Approximate values: calculated results with some random noise added.

With approximate HSE06, the binding energy (energy released on pairing) for Fermi level at the host's own trapped hole's level for Ca on Ga's site next to a vacancy of Ga in beta-Ga2O3 (C2/m) (remark: Ca_Ga–v_Ga(+3) can rearrange into a lower defect; the host may rearrange around Ca_Ga–v_Ga(+3); Ca_Ga–v_Ga can rearrange into a lower defect; v_Ga(+2) can rearrange into a lower defect; the host may rearrange around v_Ga(+2); v_Ga can rearrange into a lower defect) is about 1.0 eV.
The valence band lineup (SrO$_{2}$ measured from Hf$_{2}$N$_{2}$S) obtained with approximate r2SCAN+rVV10 with HSE06 band edges for I4/mmm SrO$_{2}$(001) grown on P$\bar{3}$m1 Hf$_{2}$N$_{2}$S(01$\bar{1}$1) is -2.80 eV.
Approximate r2SCAN+rVV10 with HSE06 band edges puts the conduction band lineup (WS$_{2}$ measured from PbTiO$_{3}$) for P6$_{3}$/mmc WS$_{2}$(0001) grown on Pm$\bar{3}$m PbTiO$_{3}$(100) at -0.46 eV.
The electron Schottky barrier shift Δφ$_{Bn}$ obtained with approximate HSE06+SOC for a-Ti$_{0.50}$Si$_{0.50}$/Si (contact sample 11, dopant: As_Si, plane 5, site 1, NN: 4 Si) is -0.72 eV.
In the approximate r²SCAN description of diffusion of the C$_{\mathrm{O}}$-Va$_{\mathrm{O}}$ complex in zircon-type hafnium(IV) silicate (I4$_{1}$/amd, 2- charge state) (remark: At the highest saddle the closed shell isn't the lowest electronic state), the [0 1 0] migration barrier is about 4.1 eV.
Approximate PBE0 puts the (−1/−3) transition level above the valence band for the boron-vacancy pair (B$_{\mathrm{Be}}$–Va$_{\mathrm{Be}}$) in wurtzite beryllium monoxide at about 9.36 eV.
With exchange and correlation described by approximate r2SCAN+rVV10, the work of separation per unit area for P3$_{1}$21 Te(10$\bar{1}$0) covered by Pnma YCrO$_{3}$(100) is 0.25 J m-2.
Method: approximate r²SCAN; property: partitioning energy (bulk In$_{0.25}$Ga$_{0.75}$As minus bulk GaAs); structure: S_As at the In$_{0.25}$Ga$_{0.75}$As/GaAs(001) interface (1.56 x 10^14 cm^-2); value: about -0.26 eV.
Note that the approximate r2SCAN+rVV10 with HSE06 band edges valence band lineup (CdP$_{2}$ measured from Rh$_{2}$O$_{3}$) for Pna2$_{1}$ CdP$_{2}$(100) grown on Pbcn Rh$_{2}$O$_{3}$(100) is about 0.36 eV.
The energy of the highest saddle point for an impurity jump for diffusion of the Ge$_{\mathrm{Si}}$-Va$_{\mathrm{Si}}$ complex in diamond-cubic elemental silicon (Fd$\bar{3}$m, neutral charge state), according to approximate r²SCAN, is about 0.06 eV.
Turning to N on O's site next to N on O's site in HfZrO4 (Pc, an ordered alloy), the approximate r²SCAN ΔE relative to the closest pair (lowest found, q = -2, d = 3.53 Å) amounts to -0.29 eV.
